Surrogate-model predictions

The +3 state of interstitial Mn in GeO2 (rutile) was studied in surrogate HSE06, where its migration enthalpy equals 0.85 eV.
Within surrogate r²SCAN, vanadium migration by the vacancy mechanism in Au (space group Fm-3m) (fcc, on Au's site, paired with a vacancy of Au) is found to have a migration barrier of 0.76 eV.
Migration of interstitial Pd in WSe2 (space group P63/mmc) (bulk 2H, charge +1) was studied in surrogate HSE06, where its diffusion barrier equals 0.78 eV.
Vacancy-mediated Mg_Ge (V_Ge partner) with charge -2 in Ge (diamond-cubic) was studied in ML-estimated HSE06, where its migration barrier equals 1.33 eV.
Within ML-predicted r2SCAN, diffusing Pd interstitials, q = +1 in bixbyite Y2O3 is found to have a rate-limiting migration barrier of 0.82 eV.
Within ML-predicted HSE06, diffusing Fe interstitials, q = +3 in HfO2 (polar orthorhombic) is found to have a hopping barrier for long-range diffusion of 3.05 eV.
Within ML-estimated r2SCAN, migration of interstitial tungsten in Ga2O3 (space group C2/m) (β-phase, charge +2) is found to have an activation energy for migration of 1.2 eV.
Within ML-r2SCAN, diffusing Co interstitials [+1] in Al2O3 (θ-phase) is found to have a migration barrier of 0.36 eV.
Within ML-r2SCAN, Fe on interstitial sites in the +1 charge state in Si2N2O (space group Cmc21) (orthorhombic) is found to have a hopping barrier for long-range diffusion of 0.41 eV.
Within ML-estimated HSE06, C on the Te site paired with a Te vacancy [+2] in ZnTe (space group F-43m) (zinc-blende) is found to have a diffusion barrier of 1.67 eV.
Within estimated r2SCAN, Ta migration by the interstitial mechanism in SnO (space group P4/nmm) (tetragonal, charge +3) is found to have an activation energy for migration of 1.15 eV.
Within ML-r2SCAN, Cu migration by the interstitial mechanism in SiC (space group F-43m) (3C, charge 0) is found to have a hopping barrier for long-range diffusion of 1.28 eV.
Within surrogate HSE06, Ta atom at an interstitial site with charge +2 in ZnS (space group F-43m) (zinc-blende) is found to have a migration barrier of 1.27 eV.
Cd migration by the interstitial mechanism in Sc2O3 (space group Ia-3) (bixbyite, charge 0) was studied in ML-r2SCAN, where its migration enthalpy equals 0.87 eV.
The K_Ti–V_Ti complex in Ti (space group P63/mmc) (hcp) was studied in surrogate r2SCAN, where its migration energy equals 1.17 eV.
Within surrogate r2SCAN, the +1 state of Pt in interstitial configuration in Si3N4 (space group P63/m) (β-phase) is found to have a kinetic barrier to long-range diffusion of 0.51 eV.
Within ML-predicted HSE06, diffusing I interstitials in the -1 charge state in C (space group Fd-3m) (diamond-cubic) is found to have a migration barrier of 5.93 eV.
Within ML-predicted r2SCAN, Ge migration by the vacancy mechanism in ZnSe (space group F-43m) (zinc-blende, on Zn's site, paired with a vacancy of Zn, charge -2) is found to have a hopping barrier for long-range diffusion of 1.59 eV.
Within estimated r2SCAN, Mn_i carrying total charge +1 in InP (space group F-43m) (zinc-blende) is found to have a rate-limiting migration barrier of 0.71 eV.
Within estimated r2SCAN, the interstitial Sb atom, q = +1 in MgO (space group Fm-3m) (rock-salt) is found to have a migration barrier of 0.98 eV.
Within estimated HSE06, Bi atom at an interstitial site [+3] in Cu2O (cuprite) is found to have a kinetic barrier to long-range diffusion of 0.88 eV.
Within surrogate r2SCAN, the interstitial Pt atom in the +1 charge state in ZrO2 (monoclinic) is found to have an energy barrier for diffusion (excluding formation) of 2.83 eV.
Ca_int(+2) in zinc-blende AlAs was studied in estimated r2SCAN, where its migration barrier equals 1.56 eV.
Within ML-predicted r2SCAN, the +1 state of Zr_int in CdTe (space group F-43m) (zinc-blende) is found to have a migration barrier of 1.03 eV.